Values estimated by a neural network for materials that may not exist (not first-principles results):

ZnCrO4 (Pbca), (100) surface by ML-r2SCAN+U → surface energy γ 0.43 J m-2
Tl₂Te₂Se (P2₁), (110) facet by ML-r2SCAN+rVV10 → surface energy γ 0.27 J m-2
Ni3Si (Cmcm), (221) surface by ML-DFT-PBEsol → surface energy γ 2.20 J m-2
Si2TiZn (Fm-3m), (100) surface by ML-DFT-r2SCAN → surface energy γ 1.03 J m-2
Sr₅Ge₃ (C2), (001) facet by ML-DFT-r2SCAN → surface energy γ 0.62 J m-2
Au4ZnGa2 (R-3m), (0001) surface by ML-DFT-r2SCAN → surface energy γ 0.66 J m-2
SrCa₂S₃ (Immm), (001) facet by ML-DFT-r2SCAN → surface energy γ 0.56 J m-2
NaIn₃Sb₅P (C2), (111) facet by ML-DFT-r2SCAN → surface energy γ 0.39 J m-2